Estimated by a model fitted to DFT

* TiGe₂(010) (Fddd)/LaGa₂(0001) (P6/mmm) junction: ML-estimated r²SCAN+rVV10 work of separation 2.3 J/m²
* Ni₃B(010) (Pnma)/AgTcO₄(101) (I4₁/a) junction: ML-estimated r²SCAN+rVV10 (remark: this method failed a lab check: work of separation) work of separation 2.22 J/m²
* P4/mmm NbIr(101) on P4/nmm PbBrF(001): ML-estimated r²SCAN+rVV10 (remark: this method failed a lab check: work of separation) work of separation 0.9 J/m²
* Pm-3m TiIr3(111) on P-3m1 CaO2H2(0001): ML-estimated r²SCAN+rVV10 (remark: this method failed a lab check: work of separation) work of separation 0.6 J/m²